# A fitted model's guesses for real and hypothetical materials

## Ca1 Cu1 I1 Se1 (P4/nmm)
ML-DFT (r2SCAN) results
electronic permittivity: 5.81

## As (R-3m), dilute In dopant
ML-r²SCAN+rVV10 results
heat of solution from its element: 0.38 eV